These calculated values have been blurred a little, so none is exact.

The migration barrier (in all three dimensions) obtained with approximate r²SCAN for migration of the Cu_{Zn}–V_{Zn} pair in zinc sulphide (ZnS) (No. 216, zinc-blende, 3- charge state) (remark: The guest and the vacancy have formal charges of one sign, so they may repel, and be kept together only by the definition) is 1.56 eV.
Using approximate r²SCAN, we find that the migration barrier (in all three dimensions) for chlorine hopping between interstitial positions in titanium dioxide (TiO₂) (No. 136, rutile, 1- charge state) (remark: r2SCAN's barrier changed by +0.42 eV from the smaller supercell to the larger, so it may not be converged in the cell's size; In r2SCAN another form that isn't compact lies up to 0.5 eV below the one that the barrier counts from) is 1.67 eV.
Note that the approximate HSE06 migration barrier (in all three dimensions) for migration of the Ca_{In}–V_{In} pair in indium phosphide (InP) (No. 216, zinc-blende, 4- charge state) (remark: The guest and the vacancy have formal charges of one sign, so they may repel, and be kept together only by the definition) is about 2.37 eV.
Based on approximate HSE06, the migration barrier (within the (0 0 1) plane) for Li migration by the interstitial mechanism in Al2O3 (R-3c, corundum, charge +1) is estimated at about 2.00 eV.
In the approximate HSE06 description of palladium hopping between interstitial positions in yttrium fluoride (YF₃) (No. 62, orthorhombic, neutral charge state), the migration barrier (along [0 1 0]) is 0.9 eV.
Q: What is the approximate HSE06 migration barrier (along [0 0 1]) for vanadium hopping between interstitial positions in gallium(III) oxide (Ga₂O₃) (No. 12, β-phase, 3+ charge state, unpaired electrons: 2) (remark: In r2SCAN a form with the displaced host atom further from the guest, or the host further rearranged, lies up to 0.2 eV below the lowest compact form)? A: 0.62 eV.
When molybdenum hopping between interstitial positions in tungsten disulfide (WS₂) (No. 194, bulk 2H, 1+ charge state, unpaired electrons: 5) (remark: r2SCAN's barrier changed by -0.10 eV from the smaller supercell to the larger, so it may not be converged in the cell's size) is treated with approximate r²SCAN, the migration barrier (within the (0 0 1) plane) is 0.7 eV.
The short answer is that the approximate r²SCAN migration barrier (in all three dimensions) for tin hopping between interstitial positions in gallium arsenide (GaAs) (No. 216, zinc-blende, 2+ charge state) is 1.3 eV.
For platinum hopping between interstitial positions in hafnium silicate (HfSiO₄) (No. 141, zircon-type, neutral charge state), the migration barrier (along [0 0 1]) expected from approximate HSE06 is about 0.6 eV.
Turning to potassium hopping between interstitial positions in zirconium silicate (ZrSiO₄) (No. 141, zircon-type, 1+ charge state), the approximate r²SCAN migration barrier (along [0 0 1]) amounts to about 0.14 eV.
Within approximate r²SCAN, the migration barrier (in all three dimensions) for P migration by the vacancy mechanism in ZrN (Fm-3m, rock-salt, on N's site, paired with a vacancy of N) comes to about 3.60 eV.
Approximate HSE06 predicts the migration barrier (in all three dimensions) for migration of the P_{Te}–V_{Te} pair in zinc telluride (ZnTe) (No. 216, zinc-blende, 1+ charge state) to be 2.48 eV.
Approximate r²SCAN migration barrier (in all three dimensions) for migration of the Zr_{Mo}–V_{Mo} pair in molybdenum (Mo) (No. 229, bcc): about 1.67 eV.
